# Output of a DFT surrogate for real and hypothetical materials

## crystalline NbRe on top of amorphous HfO2
ML-r2SCAN results
remark: a learned potential made the glass; this method failed a lab check
effective work function of the metal on the dielectric: 3.98 eV